Sc₄Pt₃Zn [No. 166]
functional: ML-r²SCAN
binding energy per atom relative to free atoms (SOC included): 5.22 eV/atom

Cmcm MgTi2O5(001) on Pnnm InS(010)
functional: ML-r2SCAN+rVV10
shortest interatomic distance across the interface: 2.18 Å

VCr3C3N [P-6m2]
functional: ML-r²SCAN
ω_p,max: 3.15 eV

La₂Ag₂O₂TeSe [No. 99]
functional: ML-r²SCAN
valence-band separation E_v1 − E_v2: 0.000 eV

Pb2SrTeO6 [C2/c], at 300 K
functional: ML-r²SCAN
κ_ph with boundary scattering for 100 nm grains: 1.09 W m-1 K-1

KMg₄Ga₄As₂P₅ [No. 123], for T = 300 K
functional: ML-r²SCAN
percentage of κ_lat carried by phonon coherences: 6.5

Y2Pt3Mo [P63/mmc]
functional: ML-r²SCAN
modulus of elasticity: 182 GPa

La₃Rh₇Zn₂ [No. 166]
functional: ML-r²SCAN
interband part of Im ε(ω) at a photon energy of 1.5 eV: 40.5